Properties predicted by machine learning for known or invented materials.

Calculations on amorphous AsSbSeS (atomic ratio As:Sb:Se:S = 22:19:24:35) with ML-r²SCAN+D3 (remark: a learned potential made the glass) yield a formation energy of -0.11 eV per atom. With ML-r2SCAN meta-GGA, we obtain for amorphous Ta–Ge–La–O–N (24.8 at.% Ta, 4.7 at.% Ge, 1.9 at.% La, 56.9 at.% O and 11.7 at.% N) (remark: a learned potential made the glass) a formation energy of -2.49 eV per atom. Calculations on amorphous GaSiTeSe (atomic ratio Ga:Si:Te:Se = 4:10:79:7) with ML-r²SCAN+D3 (remark: a learned potential made the glass) yield a formation energy of 0.02 eV per atom. With ML-r2SCAN meta-GGA, we obtain for amorphous Al oxynitride with 12% N (remark: a learned potential made the glass) a formation energy of -2.84 eV per atom. With ML-r2SCAN meta-GGA, we obtain for amorphous Sb54Ta39Y7 oxynitride with 6% N (remark: a learned potential made the glass) a formation energy of -2.26 eV per atom. With ML-r2SCAN meta-GGA, we obtain for amorphous As86Mg9Ti5 oxynitride with 39% N (remark: a learned potential made the glass) a formation energy of -1.31 eV per atom. Calculations on amorphous SiTeSe (atomic ratio Si:Te:Se = 22:9:69) with ML-r²SCAN+D3 (remark: a learned potential made the glass) yield a formation energy of -0.24 eV per atom. Calculations on amorphous Si–Al–Ti–O (20.5 at.% Si, 12 at.% Al, 2.8 at.% Ti and 64.7 at.% O) with ML-r2SCAN meta-GGA (remark: a learned potential made the glass) yield a formation energy of -2.99 eV per atom. With ML-r2SCAN meta-GGA, we obtain for amorphous Fe36La33Si31 oxide (remark: a learned potential made the glass) a formation energy of -3.05 eV per atom. Calculations on amorphous Si52La29Al19 oxide with ML-r2SCAN meta-GGA (remark: a learned potential made the glass) yield a formation energy of -3.21 eV per atom. Calculations on amorphous GeSbSe (atomic ratio Ge:Sb:Se = 16:13:71) with ML-r²SCAN+D3 (remark: a learned potential made the glass) yield a formation energy of -0.13 eV per atom. Calculations on amorphous Si–Mg–O (32.4 at.% Si, 1.4 at.% Mg and 66.2 at.% O) with ML-r2SCAN meta-GGA (remark: a learned potential made the glass) yield a formation energy of -2.92 eV per atom. With ML-r2SCAN meta-GGA, we obtain for amorphous Ti–La–Ta–O (15.6 at.% Ti, 13.5 at.% La, 5.5 at.% Ta and 65.3 at.% O) (remark: a learned potential made the glass) a formation energy of -3.18 eV per atom. Calculations on amorphous As72Sc23Ti5 oxynitride with 6% N with ML-r2SCAN meta-GGA (remark: a learned potential made the glass) yield a formation energy of -2.21 eV per atom. With ML-r2SCAN meta-GGA, we obtain for amorphous Si81Sc11Y4Al4 oxide (remark: a learned potential made the glass) a formation energy of -3.02 eV per atom. With ML-r2SCAN meta-GGA, we obtain for amorphous Si–Al–Sc–O (23.3 at.% Si, 6 at.% Al, 6 at.% Sc and 64.7 at.% O) (remark: a learned potential made the glass) a formation energy of -3.06 eV per atom. With ML-r²SCAN+D3, we obtain for amorphous GaSiS (atomic ratio Ga:Si:S = 3:12:85) (remark: a learned potential made the glass) a formation energy of -0.21 eV per atom. Calculations on amorphous Si45Al32La23 oxide with ML-r2SCAN meta-GGA (remark: a learned potential made the glass) yield a formation energy of -3.19 eV per atom. With ML-r²SCAN+D3, we obtain for amorphous AsSbSe (atomic ratio As:Sb:Se = 40:13:47) (remark: a learned potential made the glass) a formation energy of -0.02 eV per atom. Calculations on amorphous SiAsTeSe (atomic ratio Si:As:Te:Se = 20:25:32:23) with ML-r²SCAN+D3 (remark: a learned potential made the glass) yield a formation energy of -0.05 eV per atom. Calculations on amorphous La56Si35Y9 oxide with ML-r2SCAN meta-GGA (remark: a learned potential made the glass) yield a formation energy of -3.47 eV per atom. With ML-r2SCAN meta-GGA, we obtain for amorphous Si–Al–O–N (19.8 at.% Si, 19 at.% Al, 47.1 at.% O and 14.1 at.% N) (remark: a learned potential made the glass) a formation energy of -2.51 eV per atom. Calculations on amorphous Mg–Si–O–N (24.5 at.% Mg, 18.5 at.% Si, 47.9 at.% O and 9.1 at.% N) with ML-r2SCAN meta-GGA (remark: a learned potential made the glass) yield a formation energy of -2.60 eV per atom. Calculations on amorphous GaSiTeS (atomic ratio Ga:Si:Te:S = 12:37:12:39) with ML-r²SCAN+D3 (remark: a learned potential made the glass) yield a formation energy of -0.35 eV per atom. With ML-r²SCAN+D3, we obtain for amorphous As40Ga27Ge13S20 (remark: a learned potential made the glass) a formation energy of -0.29 eV per atom. Calculations on amorphous Mg–Si–O (22 at.% Mg, 18.7 at.% Si and 59.3 at.% O) with ML-r2SCAN meta-GGA (remark: a learned potential made the glass) yield a formation energy of -2.93 eV per atom. Calculations on amorphous Si–Al–O–N (27.5 at.% Si, 9.7 at.% Al, 49.7 at.% O and 13.2 at.% N) with ML-r2SCAN meta-GGA (remark: a learned potential made the glass) yield a formation energy of -2.49 eV per atom. With ML-r2SCAN meta-GGA, we obtain for amorphous Pt47Sr42Si11 oxide (remark: a learned potential made the glass) a formation energy of -2.30 eV per atom. With ML-r2SCAN meta-GGA, we obtain for amorphous Y–Ga–Al–Ti–O (17.4 at.% Y, 10.7 at.% Ga, 8.7 at.% Al, 2.8 at.% Ti and 60.6 at.% O) (remark: a learned potential made the glass) a formation energy of -3.18 eV per atom. With ML-r²SCAN+D3, we obtain for a-S-Sb-Si (25 at.% Sb and 11 at.% Si, balance S) (remark: a learned potential made the glass) a formation energy of -0.35 eV per atom. Calculations on amorphous SbTe (atomic ratio Sb:Te = 31:69) with ML-r²SCAN+D3 (remark: a learned potential made the glass) yield a formation energy of 0.02 eV per atom. With ML-r2SCAN meta-GGA, we obtain for amorphous Si–Al–Mg–O (19.9 at.% Si, 9.8 at.% Al, 7.9 at.% Mg and 62.4 at.% O) (remark: a learned potential made the glass) a formation energy of -2.97 eV per atom.